Surrogate-model predictions

Crystal	Theory	Remark	W_sep [J m-2]
Mn2Au(001) with a Mo5Si3(100) overlayer	ML-predicted r2SCAN+rVV10	-	4.2
rhombohedral MoS2(0001) with a CuS(0001) overlayer	ML-predicted r2SCAN+rVV10	this method failed a lab check: work of separation	0.71